| formula | symmetry | system | functional | ionization energy [eV] |
|---|---|---|---|---|
| LaCeO₂I₂ (001) | P4mm | from the bulk band edges | ML-r2SCAN+rVV10 | 4.87 |
| RbBaAsO₄ (001) | Pnma | from the bulk band edges | ML-HSE06 | 5.76 |